## Al₀.₈₁₂₅Ga₀.₁₈₇₅As₀.₈₁₂₅Sb₀.₁₈₇₅/GaAs interface, coherently strained to (110)-oriented InP
ML-HSE06 + SOC results
remark: this method failed a lab check
valence band step from the second layer to the first layer: -0.28 eV

## Hg₀.₁₂₅Zn₀.₈₇₅S₀.₆₈₇₅Te₀.₃₁₂₅/Al₀.₆₂₅In₀.₃₇₅P interface, coherently strained to (001)-oriented GaAs
ML-HSE06 + SOC results
remark: this method failed a lab check
valence band step from the second layer to the first layer: 0.28 eV

## In₀.₆₂₅Al₀.₃₁₂₅Ga₀.₀₆₂₅As₀.₇₅P₀.₂₅/In₀.₃₁₂₅Ga₀.₆₈₇₅As₀.₃₁₂₅Sb₀.₆₈₇₅ interface, coherently strained to (001)-oriented CdS₀.₁₂₅Se₀.₈₇₅
ML-HSE06 + SOC results
remark: this method failed a lab check
valence band step from the second layer to the first layer: -0.66 eV

## In₀.₁₂₅Ga₀.₈₇₅As₀.₈₁₂₅P₀.₁₈₇₅/GaP₀.₀₆₂₅As₀.₉₃₇₅ interface, coherently strained to (001)-oriented GaAs
ML-HSE06 + SOC results
remark: this method failed a lab check
valence band step from the second layer to the first layer: -0.02 eV

## Al0.1875Ga0.8125N/Mg0.125Zn0.875O on ZnO(10−10)
ML-HSE06 + SOC results
remark: this method failed a lab check
valence band step from the second layer to the first layer: 0.00 eV

## Al0.9375Ga0.0625As0.6875P0.3125/Al0.8125Ga0.1875As0.5625P0.4375 on Ge(110)
ML-HSE06 + SOC results
remark: this method failed a lab check
valence band step from the second layer to the first layer: -0.03 eV

## CdSe₀.₀₆₂₅S₀.₉₃₇₅/Al₀.₆₂₅Ga₀.₃₇₅As₀.₄₃₇₅Sb₀.₅₆₂₅ interface, coherently strained to (110)-oriented GaAs
ML-HSE06 + SOC results
remark: this method failed a lab check
valence band step from the second layer to the first layer: -1.76 eV

## Ge₀.₄₆₈₇₅Si₀.₅₃₁₂₅/Si₀.₈₇₅Ge₀.₀₉₃₇₅Sn₀.₀₃₁₂₅ interface, coherently strained to (001)-oriented Si₀.₅₉₃₇₅Ge₀.₄₀₆₂₅
ML-HSE06 + SOC results
remark: this method failed a lab check
valence band step from the second layer to the first layer: 0.20 eV

## In0.1875Al0.8125As0.875Sb0.125/ZnSe0.6875Te0.3125 on GaAs(001)
ML-HSE06 + SOC results
remark: this method failed a lab check
valence band step from the second layer to the first layer: 0.31 eV

## Ga₀.₉₃₇₅Al₀.₀₆₂₅N/In₀.₁₂₅Al₀.₆₂₅Ga₀.₂₅N interface, coherently strained to (0001)-oriented GaN
ML-HSE06 + SOC results
remark: this method failed a lab check
valence band step from the second layer to the first layer: 0.21 eV

## GaSb₀.₂₅As₀.₇₅/GaSb interface, coherently strained to (001)-oriented InAs
ML-HSE06 + SOC results
remark: this method failed a lab check
valence band step from the second layer to the first layer: -0.14 eV

## In0.125Al0.375Ga0.5N/In0.0625Al0.9375N on Cd0.24Zn0.76O(10−10)
ML-HSE06 + SOC results
remark: this method failed a lab check
valence band step from the second layer to the first layer: 0.29 eV

## In₀.₉₃₇₅Ga₀.₀₆₂₅As₀.₂₅P₀.₇₅/GaSb₀.₈₁₂₅As₀.₁₈₇₅ interface, coherently strained to (110)-oriented AlAs
ML-HSE06 + SOC results
remark: this method failed a lab check
valence band step from the second layer to the first layer: -1.03 eV

## Ga₀.₁₈₇₅In₀.₈₁₂₅As/Ga₀.₈₁₂₅In₀.₁₈₇₅Sb interface, coherently strained to (001)-oriented InP
ML-HSE06 + SOC results
remark: this method failed a lab check
valence band step from the second layer to the first layer: -0.83 eV

## Hg₀.₀₆₂₅Zn₀.₉₃₇₅S₀.₁₈₇₅Se₀.₈₁₂₅/AlSb₀.₃₇₅As₀.₆₂₅ interface, coherently strained to (110)-oriented Ge
ML-HSE06 + SOC results
remark: this method failed a lab check
valence band step from the second layer to the first layer: -1.25 eV

## Al0.9375Ga0.0625P/Si0.15625Ge0.84375 on Si0.03125Ge0.84375Sn0.125(001)
ML-HSE06 + SOC results
remark: this method failed a lab check
valence band step from the second layer to the first layer: -1.21 eV